Estimates for ideal, clean interfaces

Calculations on a film of CoGe(100) (C2/m) on NbB2(11-20) (P6/mmm) with estimated r2SCAN+rVV10 yield a work of interfacial separation of 3.38 J m-2. With estimated r2SCAN+rVV10, we obtain for Fm-3m HfN(100) on P42/mnm IrO2(100) a work of interfacial separation of 4.19 J m-2. With estimated r2SCAN+rVV10, we obtain for a film of Pt6Si5(001) (P21/m) on NdCd(111) (Pm-3m) a work of interfacial separation of 3.07 J m-2. With estimated r2SCAN+rVV10, we obtain for Pm-3m TbHg(110) on Pmmn Cu3Ge(100) a work of interfacial separation of 2.29 J m-2. Calculations on a film of YPt2(110) (Fd-3m) on RuAl(100) (Pm-3m) with estimated r2SCAN+rVV10 yield a work of interfacial separation of 3.78 J m-2. Calculations on V(110) on a MgCO3(10−14) substrate with estimated r2SCAN+rVV10 (remark: this method failed a lab check: a work of adhesion's change between two substrates) yield a work of separation (WoS) of 0.86 J m-2. Calculations on a film of AlAs(110) (F-43m) on SnF4(001) (I4/mmm) with estimated r2SCAN+rVV10 yield a work of interfacial separation of 0.88 J m-2. With estimated r2SCAN+rVV10, we obtain for a film of HfGe2(001) (Cmcm) on CaMoO4(001) (I41/a) (remark: this method failed a lab check: work of separation) a work of interfacial separation of 1.03 J m-2. Calculations on Fm-3m ZrN(100) on I4/mcm Fe2B(211) with estimated r2SCAN+rVV10 yield a work of interfacial separation of 2.84 J m-2. Calculations on I4/mcm CoSn2(110) on Fm-3m Au(110) with estimated r2SCAN+rVV10 yield a work of interfacial separation of 2.11 J m-2. Calculations on Fm-3m RbCl(100) on F-43m BAs(100) with estimated r2SCAN+rVV10 yield a work of interfacial separation of 0.37 J m-2. With estimated r2SCAN+rVV10, we obtain for a film of Pd3Sn(110) (Pm-3m) on Ba2MgWO6(110) (Fm-3m) (remark: this method failed a lab check: work of separation) a work of interfacial separation of 1.19 J m-2.